Students should remember that NiN6 has an ML-estimated elastic constant C12 of 17.0 GPa.